Machine-learning estimates, not calculations

Calculations on a N self-interstitial complexed with a Cl dopant on a N site in 2H-aluminum nitride with ML-HSE06 yield an association energy for Cl<sub>N</sub><sup>×</sup> + N<sub>i</sub>′ → (Cl<sub>N</sub>-N<sub>i</sub>)′ (positive if bound) of 3.32 eV.

Calculations on an Y dopant on a La site complexed with a Nb dopant on a La site in hexagonal lanthana with surrogate HSE06 yield an association energy for Nb<sub>La</sub>′′ + Y<sub>La</sub><sup>×</sup> → (Nb<sub>La</sub>-Y<sub>La</sub>)′′ (positive if bound) of 0.19 eV.

With surrogate HSE06, we obtain for a Ge monovacancy complexed with a Sn dopant on a Si site in zinc-blende Si<sub>0.5</sub>Ge<sub>0.5</sub> (an ordered alloy) an association energy for Sn<sub>Si</sub><sup>×</sup> + V<sub>Ge</sub>′ → (Sn<sub>Si</sub>-V<sub>Ge</sub>)′ (positive if bound) of 1.2 eV.

With surrogate HSE06, we obtain for a Mo dopant on a B site complexed with a Li dopant on a B site in cubic boron arsenide an association energy for Li<sub>B</sub>′′ + Mo<sub>B</sub><sup>•</sup> → (Li<sub>B</sub>-Mo<sub>B</sub>)′ (positive if bound) of 1.12 eV.

With ML-HSE06, we obtain for Be on In's site next to Sr on In's site in bixbyite In2O3 in Ia-3 an association energy for neutral pair from neutral constituents (positive if bound) of 1.58 eV.

Calculations on interstitial Mn next to interstitial vanadium (V, which isn't a vacancy) in rutile SnO2 in P42/mnm with estimated HSE06 yield an association energy for Mn<sub>i</sub><sup>×</sup> + vanadium<sub>i</sub><sup>•</sup> → (Mn<sub>i</sub>-vanadium<sub>i</sub>)<sup>•</sup> (positive if bound) of 1.05 eV.

Calculations on a P dopant on a N site complexed with a Ga dopant on a Si site in β-silicon nitride with ML-predicted HSE06 yield an association energy for Ga<sub>Si</sub>′ + P<sub>N</sub><sup>•</sup> → (Ga<sub>Si</sub>-P<sub>N</sub>)<sup>×</sup> (positive if bound) of 1.07 eV.

Calculations on a Re dopant on a Ga site complexed with a P dopant on a N site in wurtzite gallium(III) nitride in P6<sub>3</sub>mc with ML-estimated HSE06 yield an association energy for E<sub>F</sub> at the CBM (positive if bound) of 0.52 eV.

Calculations on a Zn self-interstitial complexed with the Co interstitial in wurtzite zinc(II) oxide with ML-estimated HSE06 yield an association energy for E<sub>F</sub> at midgap (positive if bound) of -0.82 eV.

Calculations on the O interstitial complexed with a Zr dopant on an Al site in zinc-blende aluminum arsenide with ML-predicted HSE06 yield an association energy for Zr<sub>Al</sub><sup>•</sup> + O<sub>i</sub><sup>×</sup> → (Zr<sub>Al</sub>-O<sub>i</sub>)<sup>•</sup> (positive if bound) of 0.39 eV.

Calculations on In on Al's site next to interstitial Fe in alpha-Al2O3 in R-3c with ML-estimated HSE06 yield an association energy for In<sub>Al</sub><sup>×</sup> + Fe<sub>i</sub><sup>•</sup> → (In<sub>Al</sub>-Fe<sub>i</sub>)<sup>•</sup> (positive if bound) of 0.15 eV.

With surrogate HSE06, we obtain for an Y dopant on a Zr site complexed with a Mg dopant on a Zr site in m-zirconium dioxide an association energy for E<sub>F</sub> at midgap (positive if bound) of -0.25 eV.